Estimated by a model fitted to DFT

crystal; method; remark; work of separation [J/m²]
Im-3m Li(110) on P21/c NdSe2(100); estimated r²SCAN+rVV10; this method failed a lab check: work of separation; 1.3
WS2(0001)/SnWO4(010) interface; estimated r²SCAN+rVV10; -; 0.2
Im-3m V(110) on Fm-3m Au(100); estimated r²SCAN+rVV10; -; 4
P63/mmc PdTe(10-11) on P-3m1 CaMg2Bi2(0001); estimated r²SCAN+rVV10; this method failed a lab check: work of separation; 1
NbRuSb(110)/CsF(100) interface; estimated r²SCAN+rVV10; -; 0.9
Fd-3m ZrW2(111) on Pm-3m TmTl(111); estimated r²SCAN+rVV10; -; 3.8
TaRu(110)/FeAl3Si2(001) interface; estimated r²SCAN+rVV10; -; 4.1
CuAu3(111)/ZrRh3(111) interface; estimated r²SCAN+rVV10; -; 3.7
Re(10-10)/Rb2Se(110) interface; estimated r²SCAN+rVV10; this method failed a lab check: work of separation; 1.1
ZrOS(100)/Cu3TaTe4(100) interface; estimated r²SCAN+rVV10; -; 0.8
Mo3Si(100)/tetragonal MoO2(100) interface; estimated r²SCAN+rVV10; -; 2.9
Pm-3m SmRh(110) on Pnnm CaBr2(010); estimated r²SCAN+rVV10; this method failed a lab check: work of separation; 0.6
TbMg(100)/LuRh2(111) interface; estimated r²SCAN+rVV10; -; 3.6
β-W(110)/TaSe3(001) interface; estimated r²SCAN+rVV10; -; 2.8
PtCoO2(0001)/ε-GaSe(0001) interface; estimated r²SCAN+rVV10; this method failed a lab check: work of separation; 2.1
Pb(001)/Si3N4(10−10) (β-silicon nitride type); estimated r²SCAN+rVV10; this method failed its lab check; 0.6